## cubic Sc2Hf3N [P4132, No. 213]
ML-r2SCAN+rVV10 results
shear modulus: 63 GPa

## monoclinic Au21VAl16Zr2 [Pm, No. 6]
ML-r2SCAN results
shear modulus: 40.0 GPa

## trigonal PbHgSe [P3m1, No. 156]
ML-r2SCAN+rVV10 results
shear modulus: 10.3 GPa

## trigonal Al3CuNi2 [P-3m1, No. 164]
ML-r2SCAN results
shear modulus: 79 GPa

## LaCo2H6 [Cmmm]
ML-r2SCAN results
shear modulus: 56 GPa

## orthorhombic TaSr3As3O [Pnma, No. 62]
ML-r2SCAN results
shear modulus: 23.3 GPa

## hexagonal Ga3IrMg2 [P63/mmc, No. 194]
ML-r2SCAN results
shear modulus: 51 GPa

## monoclinic AlBiGe6O16 [Cm, No. 8]
ML-r2SCAN results
shear modulus: 123 GPa

## orthorhombic PtCu9Ga2Ca12 [Pmm2, No. 25]
ML-r2SCAN results
shear modulus: 18.4 GPa

## triclinic Os4V5O13F2 [P1, No. 1]
ML-r2SCAN+rVV10 results
shear modulus: 77 GPa

## hexagonal Cu3Ni2Ag [P6/mmm, No. 191]
ML-r2SCAN results
shear modulus: 59 GPa

## hexagonal Ca24Ge3AsPd4 [P-6m2, No. 187]
ML-r2SCAN+rVV10 results
shear modulus: 16.8 GPa